# Machine-learning estimates for real and hypothetical materials

Formula & Method & ΔG$_{seg}$ (bulk → GB) [eV] \\
\hline
Be-doped Cu at 750 K & ML-r2SCAN & -0.40 \\